This document contains no calculations or measurements, only machine-learned estimates of what each named method would give. Some random noise has been added.

Using estimated r2SCAN, we find that the interfacial dopant segregation energy for the C_Si substitutional defect at the interface between a-Sc0.8Y0.2O1.5 and Si(100) (remark: an idealized interface; a learned potential made the glass) is -1.07 eV.
Estimated bulk-to-interface transfer energy (dopant energy at the best interface site minus that in the semiconductor) for a substitutional B atom at the junction of a-SiO1.22N0.52 and Si(100) (remark: an idealized interface; a learned potential made the glass) (estimated r2SCAN): about -0.1 eV.
We consider Sn on the Si sublattice at the interface that SiGe(110) forms with V3Ge (remark: an idealized interface), for which the estimated r2SCAN dopant segregation energy (positive if the dopant prefers the semiconductor interior to every interface site) is about -0.3 eV.
For the interface segregation energy of a single S interstitial at the junction of Eu (bcc) and Si(100) (remark: an idealized interface), estimated r2SCAN yields -5.7 eV.
According to estimated r2SCAN, the segregation energy (final minus initial energy as the dopant leaves the semiconductor interior for the best interface site) for the Os (hcp)/Si(100) interface with Pd at an interstitial site (remark: an idealized interface) equals -1.7 eV.
According to estimated r2SCAN, the interface segregation energy (lowest-energy interface site minus semiconductor bulk site) for the HfC/SiGe(100) interface with the Au_i defect (remark: an idealized interface) equals -3.23 eV.
We report the estimated r2SCAN segregation energy (minimum dopant energy over interface sites minus its energy within the semiconductor) for In on a host lattice site at the interface of ReSi (relaxed from COD 4124670) on Si(111) (remark: an idealized interface) as -1.19 eV.
[estimated r2SCAN] The best-site segregation energy for substitutional Mg in the interfacial region of Nb3Ge/Ge(110) (remark: an idealized interface) is about -1.8 eV.
Our estimated r2SCAN estimate of the interfacial segregation energy (energy at the preferred interface site, taking the semiconductor interior as zero) for the S interstitial at the interface of Si(110) with an overlayer of TaB (relaxed from COD 2310099) (remark: an idealized interface) is -1.8 eV.
With the estimated r2SCAN functional, the interfacial segregation energy for an extra Au atom between lattice sites located at the SiGe(100)/NiGe boundary (remark: an idealized interface) works out to -2.4 eV.
Based on estimated r2SCAN, the interfacial segregation energy for a single Be atom replacing Si placed at the Pd-on-Si(111) interface (remark: an idealized interface) is estimated at -1.6 eV.
